formula, space group, functional, remark, largest atomic magnetic moment [μB]
TbNiSi, #129, ML-r2SCAN meta-GGA, 4f moments left out, 0.113
Ni4Ta2O9, #60, ML-r²SCAN+U, -, 1.70